According to ML-DFT (r2SCAN), tetragonal LaPt₂B₂N (I4/mmm) has a bulk modulus under hydrostatic loading of 213 GPa. At the ML-DFT (r2SCAN) level, cubic Zr₄As₃ (I-43d) shows a bulk modulus under hydrostatic loading of 137 GPa.